compound & space group & system & method & remark & result \\
\hline
TbSF & P4/nmm, tetragonal & vanadium-for-Tb substitution, in the growth that favours it most & ML-r2SCAN with HSE06 band edges & further charges may be stable & formation energy with the Fermi level at midgap 1.63 eV \\
Au(111) coating on MoO$_3$(100) (molybdite type) & - & - & ML-r2SCAN+rVV10 & this method failed a lab check & work of separation 0.43 J/m2 \\
As$_{29}$Ge$_7$S$_{14}$Te$_{50}$ glass & - & - & an ML model of a learned potential & - & density 4.92 g cm⁻³ \\
Hf$_{0.39}$Ta$_{0.37}$Ba$_{0.24}$O$_{1.945}$ glass & - & - & ML-r2SCAN+rVV10 & a learned potential made the glass & density 7.71 g cm⁻³ \\
Na$_3$Mg$_3$Ga$_2$N$_5$ & P6$_3$cm, hexagonal & - & ML-r²SCAN & - & enthalpy of formation -0.54 eV atom⁻¹ \\
Bi$_6$WO$_{12}$ & R$\bar{3}$, rhombohedral & - & ML-r²SCAN & - & ε$_s$ 53.2 \\
Lu$_2$ZnS$_4$ & Pnma, orthorhombic & - & ML-r2SCAN, without spin-orbit coupling, over all directions & - & m$_e$* 0.65 m0 \\
junction between NaNb$_x$Sb$_{1-x}$O$_3$ (x = 0.25) and Sr$_x$Pb$_{1-x}$TiO$_3$ (x = 0.5), coherently strained to (001)-oriented Sr$_{0.5}$Pb$_{0.5}$Zr$_{0.25}$Ge$_{0.75}$O$_3$ & - & - & an ML model of a dielectric-dependent hybrid + SOC & this method failed a lab check & valence-band offset (NaNb$_{0.25}$Sb$_{0.75}$O$_3$ minus Sr$_{0.5}$Pb$_{0.5}$TiO$_3$) -1.75 eV \\
(10$\bar{1}$1) BaBi$_2$S$_4$ surface & P$\bar{6}$, hexagonal & from the bulk band edges & ML-r²SCAN & - & ionisation energy 5.41 eV \\
K2BiWO4(PO4) & Ibca & - & ML-r²SCAN & - & enthalpy of formation -2.27 eV atom⁻¹ \\
non-crystalline Cu$_{71}$La$_{21}$Ni$_8$ & - & - & ML-r²SCAN & a learned potential made the glass; the modulus is about 15% above a fully relaxed glass's & elastic modulus 57 GPa \\
RbZn$_3$Ag$_2$Br$_6$F$_3$ & P2$_1$/c, monoclinic & - & ML-r2SCAN+U and HSE06 & - & ε$_s$ 6.6 \\
LiRh$_2$Si$_2$ & P4/mbm, tetragonal & - & ML-r²SCAN & - & Drude plasma energy ħΩ_p 4.26 eV \\
Li$_3$AgSe$_2$ & Ibam, orthorhombic & - & ML-r2SCAN+rVV10, without spin-orbit coupling, over all directions & - & m$_e$* 0.38 m0 \\
B$_{0.68}$P$_{0.32}$O$_{1.82}$ glass & - & - & ML-r2SCAN+rVV10 & a learned potential made the glass & formation energy -2.42 eV atom⁻¹ \\
BiRh$_2$Si$_2$ & P4/nmm, tetragonal & - & ML-r²SCAN & - & Drude plasma energy ħΩ_p 4.75 eV \\
MoVAl6 & P4/mmm & - & ML-r²SCAN & - & K$_0$ 137 GPa \\
Ti$_2$VCrAsAuO$_{12}$ & P$\bar{3}$1c, trigonal & neutral O vacancy, O-rich & ML-r²SCAN & - & energy of formation 1.61 eV \\
cubic FeRh(100) grown on hexagonal ZnO(0001)A & - & - & ML-r2SCAN+rVV10 & this method failed a lab check & work of separation 2.80 J/m2 \\
TiRu$_3$ & C2/m, monoclinic & - & ML-r²SCAN & - & shear modulus of elasticity 114 GPa \\
Pb$_{0.43}$Ti$_{0.3}$Ge$_{0.18}$Ta$_{0.09}$O$_{1.615}$ glass & - & - & ML-r2SCAN+rVV10 & a learned potential made the glass & formation energy -2.32 eV atom⁻¹ \\
Si$_{0.61}$Ti$_{0.39}$O$_2$ glass & - & - & ML-r²SCAN & a learned potential made the glass & dielectric constant κ (static) 7.39 \\
InSnP & Cmc2$_1$, orthorhombic & - & ML-HSE & - & estimated energy band gap 0.00 eV \\
La$_{0.95}$Zn$_{0.05}$O$_{1.475}$ glass & - & - & ML-r2SCAN+rVV10 & a learned potential made the glass & formation energy -3.57 eV atom⁻¹ \\
Hf$_{30}$Se$_{28}$Te$_{42}$ glass & - & - & ML-r2SCAN+rVV10 & a learned potential made the glass & density 7.34 g cm⁻³ \\
Hg2MgZnS4 & I-42m & neutral Mg vacancy, Mg-rich & ML-r²SCAN & - & energy of formation 5.33 eV \\
Ba3Pb2Si6SnO18 & P3m1 & - & ML-r²SCAN & - & enthalpy of formation -2.80 eV atom⁻¹ \\
B$_{0.67}$Si$_{0.33}$O$_x$N$_y$ glass (N/(N+O) = 0.35) & - & - & ML-r²SCAN & a learned potential made the glass & dielectric constant κ (static) 4.31 \\
(110) MnCoPtSn surface & F$\bar{4}$3m, cubic & - & ML-r²SCAN & - & work function φ 4.56 eV \\
Na$_5$V$_3$N$_7$F$_7$ & Cccm, orthorhombic & at 300 K & ML-r2SCAN+U & - & lattice thermal conductivity κ$_{pure}$ of isotopically pure material 2.12 W/(m K) \\
LaYGeSe & R3m, rhombohedral & - & ML-HSE & - & estimated energy band gap 0.00 eV \\
Cs$_6$K$_{10}$Tl$_3$Ag$_2$Bi$_7$ & R3m, rhombohedral & - & ML-r2SCAN+rVV10 & - & K$_0$ 13.8 GPa \\